We used a machine-learned model to estimate what the named method would give for every value below; these are not calculations or measurements. Some random noise has been added.

ML-estimated HSE06 predicts the pair dissociation energy (energy needed to split the neutral pair into isolated neutral defects) for As on the O sublattice directly beside a single Ru interstitial in wurtzite BeO to be about 4.9 eV.
System: the Ag(001)-on-C40-type TaSi2(11-21) interface carrying H at a coverage of 0.93 ML (remark: not checked against measurements); functional: ML-estimated r2SCAN; relaxed interfacial work of separation: about 1.0 J/m².
The ML-estimated r2SCAN data give the dopant segregation energy (positive if the dopant prefers the semiconductor interior to every interface site) for the Al interstitial at the junction of VGe2 and Si(111) (remark: an idealized interface) as -2.94 eV.
With ML-estimated r2SCAN, the minimum segregation energy (interface minus semiconductor interior, at the most favourable site) for the Ta/SiGe(110) heterointerface hosting P occupying one Si site (remark: an idealized interface) is -1.3 eV.
